Surrogate-model predictions for possibly hypothetical materials.

With ML-r²SCAN, we obtain for Ho2PdSn6 in Cmmm (remark: 4f levels left out) a predicted band gap of 0.0 eV.
With ML-r²SCAN, we obtain for CuZn2Ga8 in P3m1 a predicted band gap of 0.0 eV.
Calculations on hexagonal Al₆Pt₆Rh in P6/mmm with ML-r²SCAN yield a predicted band gap of 0.0 eV.
Calculations on tetragonal V₆CrGePt₁₅Rh₅ in P4/mmm with ML-r²SCAN yield a predicted band gap of 0.0 eV.
Calculations on CuTi2SbO6 in P1 with ML-r²SCAN yield a predicted band gap of 0.9 eV.
With ML-r²SCAN, we obtain for orthorhombic HgGeAs₂P₂ in Pna2₁ a predicted band gap of 0.9 eV.
With ML-r²SCAN, we obtain for Eu2Ta2O7 in Pbcn a predicted band gap of 0.1 eV.
With ML-r²SCAN+D4, we obtain for trigonal MoSb₂ in P3̄m1 a predicted band gap of 0.0 eV.